{"formula": "Cd3Se2S", "sg": "No. 9", "case": "substitutional Ag impurity at the Cd site (Ag_Cd)", "xc": "an ML model of the study of a defect (r2SCAN+rVV10, against HSE06's band edges, with one trapped carrier's self-interaction removed)", "remark": "further charges may be stable", "defect's formation energy in mid-gap, under the growth that favours it [eV]": 0.7}
{"formula": "Sc4HfO8", "sg": "C2/m", "case": "P on O's site, in the growth that favours it most", "xc": "ML-r2SCAN with HSE06 band edges", "remark": "further charges may be stable", "formation energy with Fermi level in mid gap [eV]": 2.4}
{"formula": "Cu2HgSiTe2Se2", "sg": "No. 5", "case": "O interstitial defect (O_i)", "xc": "an ML model of the study of a defect (r2SCAN+rVV10, against HSE06's band edges)", "remark": "further charges may be stable", "defect's formation energy in mid-gap, under the growth that favours it [eV]": 2.6}
{"formula": "CaTe3O8", "sg": "C2/c", "case": "Bi on O's site, in the growth that favours it most", "xc": "ML-r2SCAN with HSE06 band edges", "remark": "further charges may be stable", "formation energy with Fermi level in mid gap [eV]": 4.9}
{"formula": "PrSI", "sg": "No. 59", "case": "H interstitial defect (H_i)", "xc": "an ML model of the study of a defect (r2SCAN+rVV10, against HSE06's band edges, with one trapped carrier's self-interaction removed)", "remark": "further charges may be stable", "defect's formation energy in mid-gap, under the growth that favours it [eV]": 1.6}
{"formula": "Ba2Ca2Hf2Zr3O14", "sg": "I-42m", "case": "Au on Ca's site, in the growth that favours it most", "xc": "ML-r2SCAN with HSE06 band edges", "remark": "further charges may be stable", "formation energy with Fermi level in mid gap [eV]": 1.9}
{"formula": "KTaN2", "sg": "R-3m", "case": "C on N's site, in the growth that favours it most", "xc": "ML-r2SCAN with HSE06 band edges", "remark": "further charges may be stable", "formation energy with Fermi level in mid gap [eV]": 2.1}
{"formula": "ScY3O6", "sg": "No. 12", "case": "substitutional Zr impurity at the Y site (Zr_Y), in the growth that favours it most", "xc": "ML-r2SCAN with HSE06 band edges", "remark": "further charges may be stable", "formation energy with Fermi level in mid gap [eV]": -1.4}
{"formula": "Bi2WO6", "sg": "Pca21", "case": "Nb on W's site", "xc": "an ML model of the study of a defect (r2SCAN, against HSE06's band edges)", "remark": "further charges may be stable", "defect's formation energy in mid-gap, under the growth that favours it [eV]": 0.6}
{"formula": "strontium thioindate (SrIn2S4)", "sg": "No. 70", "case": "substitutional F impurity at the S site (F_S), in the growth that favours it most", "xc": "ML-r2SCAN+rVV10 with HSE06 band edges", "remark": "further charges may be stable", "formation energy with Fermi level in mid gap [eV]": 1.1}
{"formula": "CuAl3As2Se2", "sg": "P-4m2", "case": "C on Al's site, in the growth that favours it most", "xc": "ML-r2SCAN with HSE06 band edges", "remark": "further charges may be stable", "formation energy with Fermi level in mid gap [eV]": 3.0}
{"formula": "Cd2Si2AsP3", "sg": "C2", "case": "In on Cd's site, in the growth that favours it most", "xc": "ML-r2SCAN with HSE06 band edges", "remark": "further charges may be stable", "formation energy with Fermi level in mid gap [eV]": 0.2}
{"formula": "sinoite (disilicon dinitride oxide)", "case": "Cu interstitial defect (Cu_i)", "xc": "an ML model of the study of a defect (r2SCAN, against HSE06's band edges)", "remark": "further charges may be stable", "defect's formation energy in mid-gap, under the growth that favours it [eV]": 2.7}
{"formula": "CdInPSe", "sg": "No. 160", "case": "substitutional Mg impurity at the In site (Mg_In)", "xc": "an ML model of the study of a defect (r2SCAN+rVV10, against HSE06's band edges)", "remark": "further charges may be stable", "defect's formation energy in mid-gap, under the growth that favours it [eV]": 1.1}
{"formula": "ordered Mg0.5Hg0.5Se", "sg": "No. 115", "case": "substitutional Co impurity at the Mg site (Co_Mg), in the growth that favours it most", "xc": "ML-r2SCAN+rVV10 with HSE06 band edges", "remark": "further charges may be stable", "formation energy with Fermi level in mid gap [eV]": 0.2}
{"formula": "SbS2", "sg": "No. 12", "case": "S vacancy (V_S), in the growth that favours it most", "xc": "ML-r2SCAN+rVV10 with HSE06 band edges", "remark": "further charges may be stable", "formation energy with Fermi level in mid gap [eV]": 0.5}
{"formula": "Sr16ScIn7Sb8O48", "sg": "No. 38", "case": "H interstitial defect (H_i)", "xc": "an ML model of the study of a defect (r2SCAN, against HSE06's band edges)", "remark": "further charges may be stable", "defect's formation energy in mid-gap, under the growth that favours it [eV]": 0.1}
{"formula": "SrCuAs", "sg": "P63/mmc", "case": "Mo on Cu's site, in the growth that favours it most", "xc": "ML-r2SCAN with HSE06 band edges", "remark": "further charges may be stable", "formation energy with Fermi level in mid gap [eV]": 2.7}
{"formula": "ordered Mg0.5Zn0.5Se", "sg": "No. 122", "case": "substitutional Al impurity at the Zn site (Al_Zn), in the growth that favours it most", "xc": "ML-r2SCAN+rVV10 with HSE06 band edges", "remark": "further charges may be stable", "formation energy with Fermi level in mid gap [eV]": -0.4}
{"formula": "LiZn2AlSe4", "sg": "I-42m", "case": "Al on Li's site, in the growth that favours it most", "xc": "ML-r2SCAN+rVV10 with HSE06 band edges", "remark": "further charges may be stable", "formation energy with Fermi level in mid gap [eV]": 0.6}
{"formula": "Ba8Al10O5(BO3)12", "sg": "P-1", "case": "Y on Ba's site, in the growth that favours it most", "xc": "ML-r2SCAN with HSE06 band edges", "remark": "further charges may be stable", "formation energy with Fermi level in mid gap [eV]": 0.1}
{"formula": "Pb3BiAuS5", "sg": "No. 160", "case": "antisite Pb on the Bi sublattice (Pb_Bi), in the growth that favours it most", "xc": "ML-r2SCAN with HSE06 band edges", "remark": "further charges may be stable", "formation energy with Fermi level in mid gap [eV]": -0.1}
{"formula": "Sr3Al3Ge2SbO14", "sg": "No. 150", "case": "substitutional N impurity at the O site (N_O), in the growth that favours it most", "xc": "ML-r2SCAN with HSE06 band edges", "remark": "further charges may be stable", "formation energy with Fermi level in mid gap [eV]": 3.3}
{"formula": "NaAl2GeAs", "sg": "No. 2", "case": "substitutional Co impurity at the Al site (Co_Al)", "xc": "an ML model of the study of a defect (r2SCAN+rVV10, against HSE06's band edges)", "remark": "further charges may be stable", "defect's formation energy in mid-gap, under the growth that favours it [eV]": 2.0}
{"formula": "Mo5O(PO4)6", "sg": "No. 148", "case": "O vacancy (V_O), in the growth that favours it most", "xc": "ML-r2SCAN with HSE06 band edges", "remark": "further charges may be stable", "formation energy with Fermi level in mid gap [eV]": 1.8}
{"formula": "Ca5MgTe6", "sg": "C2/m", "case": "Sb on Te's site, in the growth that favours it most", "xc": "ML-r2SCAN+rVV10 with HSE06 band edges", "remark": "further charges may be stable", "formation energy with Fermi level in mid gap [eV]": 0.7}
{"formula": "Na3AlF6", "sg": "Pna21", "case": "interstitial F, in the growth that favours it most", "xc": "ML-r2SCAN with HSE06 band edges", "remark": "further charges may be stable", "formation energy with Fermi level in mid gap [eV]": -0.1}
{"formula": "BiIrSe", "sg": "No. 198", "case": "Se vacancy (V_Se), in the growth that favours it most", "xc": "ML-r2SCAN with HSE06 band edges", "remark": "further charges may be stable", "formation energy with Fermi level in mid gap [eV]": 2.7}
{"formula": "Be4PoTe3", "sg": "No. 160", "case": "substitutional Nb impurity at the Po site (Nb_Po), in the growth that favours it most", "xc": "ML-r2SCAN+rVV10 with HSE06 band edges", "remark": "further charges may be stable", "formation energy with Fermi level in mid gap [eV]": 2.8}
{"formula": "MnMo3Se2S6", "sg": "Cc", "case": "Se vacancy, in the growth that favours it most", "xc": "ML-r2SCAN+rVV10 with HSE06 band edges", "remark": "further charges may be stable", "formation energy with Fermi level in mid gap [eV]": 1.5}
{"formula": "ordered Ga0.5Al0.5Sb", "sg": "No. 122", "case": "substitutional Pm impurity at the Ga site (Pm_Ga), in the growth that favours it most", "xc": "ML-r2SCAN+rVV10 with HSE06 band edges", "remark": "further charges may be stable", "formation energy with Fermi level in mid gap [eV]": 2.5}